Approximate values from a learned model (not simulated directly)

junction between Ga0.1875In0.8125P and GaSb0.4375As0.5625 on InP(001); ML-HSE06 + SOC (remark: this method failed a lab check); electron barrier from the first layer into the second: 0.07 eV
monoclinic Be2GaPN4 [Pc]; ML-DFT-r2SCAN; electronic permittivity by r2SCAN: 4.45